Surrogate-model predictions

[surrogate HSE06] bixbyite In2O3 in Ia-3, substitutional Na on the In sublattice next to Zn at an In site (remark: shallow levels aren't counted): -2/-3 level, VBM-referenced = 1.96 eV
[surrogate HSE06] alpha-Al2O3 in R-3c, nearest-neighbor pair of a C_i interstitial and a Ga_Al substitution (remark: shallow levels aren't counted): E(+1/0) − E_VBM = 3.9 eV